Estimated by a model fitted to DFT

surrogate r2SCAN+rVV10 run on Fm-3m HfC(100) on P42/mnm IrO2(110) finished: interface separation energy = 2.61 J/m^2
surrogate r2SCAN+rVV10 run on monoclinic Al₂O₃ (100) with a TaN (112̄0) [P6̄2m] overlayer (remark: this method failed a lab check: work of separation) finished: interface separation energy = 1.24 J/m^2
surrogate r2SCAN+rVV10 run on P63/mcm Nb5N6(10-10) on P21/m NbSe3(001) finished: interface separation energy = 1.8 J/m^2
surrogate r2SCAN+rVV10 run on cubic InSb (110) with a tetragonal Nb₄O₅ (100) overlayer (remark: this method failed a lab check: work of separation) finished: interface separation energy = 1.96 J/m^2
surrogate r2SCAN+rVV10 run on rhombohedral AlF₃ (011̄2) with a cubic Ca₃SnO (110) overlayer finished: interface separation energy = 0.61 J/m^2
surrogate r2SCAN+rVV10 run on C2/m SrBi2O4(100) on Pnnm FeP2(101) finished: interface separation energy = 0.45 J/m^2
surrogate r2SCAN+rVV10 run on tetragonal TaBO₄ (110) with a cubic ScSe (100) overlayer (remark: this method failed a lab check: work of separation) finished: interface separation energy = 1.17 J/m^2
surrogate r2SCAN+rVV10 run on cubic LiCl (100) with a tetragonal NbP (001) overlayer (remark: this method failed a lab check: work of separation) finished: interface separation energy = 0.77 J/m^2
surrogate r2SCAN+rVV10 run on I4/mmm ZrAl3(001) on R-3m RbLuSe2(10-11) (remark: this method failed a lab check: work of separation) finished: interface separation energy = 0.4 J/m^2
surrogate r2SCAN+rVV10 run on cubic InSb (110) with a tetragonal AgAlTe₂ (101) overlayer finished: interface separation energy = 0.53 J/m^2
surrogate r2SCAN+rVV10 run on orthorhombic LaInO₃ (100) with a cubic KBr (110) overlayer finished: interface separation energy = 0.48 J/m^2
surrogate r2SCAN+rVV10 run on P63/mmc WSe2(0001) on P-3m1 MgBe2N2(0001) finished: interface separation energy = 0.33 J/m^2
surrogate r2SCAN+rVV10 run on P63/mmc Ta2AlC(0001) on Fm-3m Ir(100) finished: interface separation energy = 7.35 J/m^2
surrogate r2SCAN+rVV10 run on rhombohedral B₁₃C₂ (011̄2) with a tetragonal YSi₂ (101) overlayer finished: interface separation energy = 3.11 J/m^2
surrogate r2SCAN+rVV10 run on rhombohedral NaScO₂ (101̄1) with a cubic Ag (110) overlayer (remark: this method failed a lab check: work of separation) finished: interface separation energy = 0.82 J/m^2
surrogate r2SCAN+rVV10 run on hexagonal Pt₂B (0001) with a TaN (101̄0) [P6̄2m] overlayer finished: interface separation energy = 4.07 J/m^2
surrogate r2SCAN+rVV10 run on orthorhombic Sr₂PdO₃ (001) with a tetragonal Gd₂BiO₂ (103) overlayer (remark: this method failed a lab check: work of separation) finished: interface separation energy = 0.96 J/m^2
surrogate r2SCAN+rVV10 run on orthorhombic Ca₂GeO₄ (100) with a tetragonal ZrSiS (001) overlayer (remark: this method failed a lab check: work of separation) finished: interface separation energy = 0.42 J/m^2
surrogate r2SCAN+rVV10 run on tetragonal CuAl₂ (101) with a hexagonal WN (101̄0) overlayer finished: interface separation energy = 2.12 J/m^2
surrogate r2SCAN+rVV10 run on P6/mmm SrAg5(0001) on R-3m As(0001) finished: interface separation energy = 0.97 J/m^2
surrogate r2SCAN+rVV10 run on tetragonal SrS₂ (001) with a TiO₂ (100) [P4₂/mnm] overlayer finished: interface separation energy = 0.88 J/m^2
surrogate r2SCAN+rVV10 run on orthorhombic ThSe₂ (001) with a rhombohedral Bi (0001) overlayer (remark: this method failed a lab check: work of separation) finished: interface separation energy = 0.63 J/m^2
surrogate r2SCAN+rVV10 run on orthorhombic Sr₃Sn₂O₇ (100) with a cubic KMnF₃ (100) overlayer finished: interface separation energy = 2.14 J/m^2
surrogate r2SCAN+rVV10 run on orthorhombic NiB (010) with a cubic LaSn₃ (100) overlayer finished: interface separation energy = 2.17 J/m^2
surrogate r2SCAN+rVV10 run on trigonal SrSb₂O₆ (112̄0) with a tetragonal W₂B (211) overlayer (remark: this method failed a lab check: work of separation) finished: interface separation energy = 3.17 J/m^2
surrogate r2SCAN+rVV10 run on Fm-3m RbF(100) on P4/nmm BaHBr(001) finished: interface separation energy = 0.2 J/m^2
surrogate r2SCAN+rVV10 run on cubic Li (100) with a cubic TbZn (100) overlayer finished: interface separation energy = 1.73 J/m^2
surrogate r2SCAN+rVV10 run on cubic Ir (111) with a tetragonal Zr₂Si (001) overlayer finished: interface separation energy = 5.5 J/m^2
surrogate r2SCAN+rVV10 run on orthorhombic CrB (010) with a cubic TaN (100) overlayer finished: interface separation energy = 3.7 J/m^2
surrogate r2SCAN+rVV10 run on cubic YZn (100) with a tetragonal MoSi₂ (001) overlayer finished: interface separation energy = 3.68 J/m^2
surrogate r2SCAN+rVV10 run on Sr (111)/Ta₃N₅ (110) (pseudobrookite type) interface (remark: this method failed its lab check) finished: work of interfacial separation per unit area = 1.49 J/m^2
surrogate r2SCAN+rVV10 run on cubic Xe (110) with a tetragonal Ti₅Te₄ (110) overlayer (remark: this method failed a lab check: work of separation) finished: interface separation energy = 0.16 J/m^2